* Mo(110)/1L-WSSe (S side down) junction: ML-r2SCAN+rVV10 with HSE06 band edges (remark: this method failed a lab check) E$_c$ − E$_F$ at the interface 0.6 eV
* LiTlPuBr6 (P-31c): ML-r2SCAN+rVV10 m$_e$* 19 m0
* Sr$_2$SnO$_4$ (#55), yttrium dopant on a strontium site (Y$_{Sr}$), in the growth that favours it most: ML-r2SCAN with HSE06 band edges (remark: further charges may be stable) defect formation energy with E$_F$ halfway between the VBM and CBM -0.8 eV
* La$_6$H$_{18}$Cl$_2$N$_2$O$_2$ (#2): ML-r2SCAN+rVV10 elastic shear modulus 22 GPa
* InFeF$_6$ (#14), (100) surface plane: ML-r2SCAN+U+rVV10 surface formation energy 0.8 J/m²
* Ba$_{0.5}$Sr$_{0.5}$HfO$_3$/Sr$_{0.5}$Ca$_{0.5}$ZrO$_3$ on Ba$_{0.5}$Pb$_{0.5}$Hf$_{0.75}$Sn$_{0.25}$O$_3$(001): an ML model of a dielectric-dependent hybrid + SOC (remark: this method failed a lab check) valence band offset of Ba$_{0.5}$Sr$_{0.5}$HfO$_3$ with respect to Sr$_{0.5}$Ca$_{0.5}$ZrO$_3$ 0.0 eV
* ZnZrNb2O8 (P2): ML-DFT-r2SCAN elastic shear modulus 56 GPa
* amorphous B:H (39 at.% H, 2.133 g/cm3): ML-r2SCAN+rVV10 (remark: a learned potential made the glass) ΔE$_f$ 0.1 eV per atom